Learned estimates of DFT results for materials that may not exist (not first-principles results):

ML-r2SCAN+rVV10 run on Sn5S6 (tin sulfide) (C2/m), (1 1 0) surface plane finished: surface energy = 0.26 J/m2
ML-r2SCAN+rVV10 run on In5Si2Sb5 (C2/m), (100) surface finished: surface energy = 0.41 J/m2
ML-r²SCAN run on KMnBi intermetallic (P4/nmm), (0 0 1) surface plane finished: surface energy = 0.12 J/m2
ML-r²SCAN run on Pd5Cu2In intermetallic (P4/mmm), (0 0 1) surface plane finished: surface energy = 1.59 J/m2
ML-r2SCAN+rVV10 run on AuRh2 intermetallic (P-3m1), (10-10) surface plane finished: surface energy = 2.16 J/m2
ML-r²SCAN run on SrFeO4 (strontium ferrate(VI)) (I4_1/a), (1 2 3) surface plane finished: surface energy = 0.55 J/m2
ML-r²SCAN run on Ta12GeAs3N2O6 (10-10) (P6_3/mmc) finished: surface energy = 1.52 J/m2
ML-r²SCAN run on Ca2SnTa2O9 (calcium tin tantalum oxide) (C2/c), (2 0 -1) surface plane finished: surface energy = 1.11 J/m2
ML-r²SCAN run on TiLa12O20 (titanium lanthanum oxide) (I23), (1 1 0) surface plane finished: surface energy = 0.95 J/m2
ML-r²SCAN run on Y12V2In3Sn3N9 (11-20) (R3m) finished: surface energy = 1.30 J/m2
ML-r²SCAN run on NaNb intermetallic (Pm-3m), (1 1 0) surface plane finished: surface energy = 0.50 J/m2
ML-r²SCAN run on NbPt12Zn3 intermetallic (P4/mmm), (1 1 0) surface plane finished: surface energy = 1.98 J/m2
ML-r²SCAN run on In2GaF6 (indium gallium fluoride) (C2/m), (0 0 1) surface plane finished: surface energy = 0.20 J/m2
ML-r²SCAN run on Sc3Co2Al intermetallic (P4/mmm), (0 0 1) surface plane finished: surface energy = 1.63 J/m2
ML-r²SCAN run on Zr4GeSi3 (1 0 1) (Pm) finished: surface energy = 1.77 J/m2
ML-r2SCAN+rVV10 run on Be4Al4GaIrOs2 (0 1 0) (P2_1/m) finished: surface energy = 2.09 J/m2
ML-r2SCAN+U+rVV10 run on ZnAlMoO4 (zinc aluminum molybdenum oxide) (Cmcm), (1 1 1) surface plane finished: surface energy = 1.76 J/m2
ML-r2SCAN+U run on MgAl10O16 (P2/m), (10-2) surface finished: surface energy = 1.47 J/m2
ML-r²SCAN run on Zr4C2SbS (11-22) (P-6m2) finished: surface energy = 1.59 J/m2
ML-r²SCAN run on SrH2 (strontium hydride) (Pnma), (1 0 0) surface plane finished: surface energy = 0.57 J/m2
ML-r²SCAN run on HB3S5 (P21), (10-1) surface finished: surface energy = 0.11 J/m2
ML-r²SCAN run on La2Ni2Zn (Cmmm), (010) surface finished: surface energy = 0.93 J/m2
ML-r²SCAN run on Sr3MgSb2O9 (1 0 0) (P2_1/c) finished: surface energy = 1.36 J/m2
ML-r²SCAN run on NiRhN (nickel rhodium nitride) (P4/mmm), (1 0 0) surface plane finished: surface energy = 1.42 J/m2
ML-GGA-PBEsol run on HfZnIn intermetallic (P2_1/m), (1 0 -1) surface plane finished: surface energy = 1.36 J/m2
ML-r²SCAN run on BeCr2S4 (beryllium chromium sulfide) (Fd-3m), (1 1 0) surface plane finished: surface energy = 1.03 J/m2
ML-RPBE run on WRe3Co (Amm2), (100) surface finished: surface energy = 2.66 J/m2
ML-r²SCAN run on PmCu3 intermetallic (P6_3/mmc), (0001) surface plane finished: surface energy = 1.17 J/m2
ML-r²SCAN run on Hf4VN5 (hafnium vanadium nitride) (P-6m2), (10-12) surface plane finished: surface energy = 2.09 J/m2
ML-r2SCAN+rVV10 run on BaZr4Te8 (barium zirconium telluride) (R-3m), (20-25) surface plane finished: surface energy = 0.39 J/m2
ML-r²SCAN run on Al32O47 (aluminum oxide) (C2), (1 0 1) surface plane finished: surface energy = 1.72 J/m2
ML-r2SCAN+rVV10 run on In2HfS3 (indium hafnium sulfide) (P2_1/m), (1 1 1) surface plane finished: surface energy = 0.30 J/m2